Rough figures, taken from calculations and perturbed at random

GaAs (F-43m), interstitial Ru diffusion, zinc-blende, charge +2 by approximate HSE06 (remark: At the highest saddle the closed shell isn't the lowest electronic state; If the spin changes on the way, to 2 unpaired electrons, the barrier in r2SCAN in the smaller cell could be as low as 1.29 eV; If the spin changes on the way, to 4 unpaired electrons, the barrier in r2SCAN in the smaller cell could be as low as 1.36 eV) -> diffusion barrier (in all three dimensions) 1.74 eV
SiC, Pt on interstitial sites in charge state 0, 3C by approximate HSE06 -> hopping barrier for long-range diffusion (in all three dimensions) 2.5 eV